A fitted model's guesses for known or invented materials (not simulated directly).

monoclinic RbTl(CS3)2 (C2/m) was studied in ML-HSE06, where its estimated band gap equals 1.8 eV.

Within ML-G0W0 with spin-orbit coupling, tetragonal K2BaBiH (P4/mmm) is found to have an estimated band gap of 1.1 eV.

rhombohedral TmCuTe2 (R-3m) was studied in ML-HSE06 (remark: 4f levels left out), where its estimated band gap equals 1.2 eV.

Within ML-HSE06, monoclinic Rb7NaGeSe4S8 (C2/c) is found to have an estimated band gap of 2.7 eV.

Within ML-HSE06, trigonal Ba8Ti3Ta4O24 (P-3m1) is found to have an estimated band gap of 3.9 eV.

Within ML-G0W0 with spin-orbit coupling, triclinic Sc4Tl3Cd3Sb3S9 (P1) is found to have an estimated band gap of 1.3 eV.

Within ML-HSE06, monoclinic Na2Zn3MoO9 (Cm) is found to have an estimated band gap of 3.7 eV.

Within ML-HSE06, tetragonal BaCaIn4Ni4Pd4 (I4/mcm) is found to have an estimated band gap of 0.0 eV.